ML-r2SCAN+rVV10 predicts that Mn₃RuGaSb₅ (space group R3m) has a predicted bandgap of 0.00 eV.
ML-r2SCAN+rVV10 predicts that amorphous Si58Sr23Ba19 oxynitride with 58% N (remark: a learned potential made the glass) has a gravimetric density of 3.96 g/cm3.
ML-r2SCAN predicts that the (01-12) surface of MnAl2 (space group P-3m1) has an E_surf of 1.33 J/m².
ML-HSE06 gives Cu₄ZrSe₄ (space group I-42m) an electronic dielectric constant of 7.43.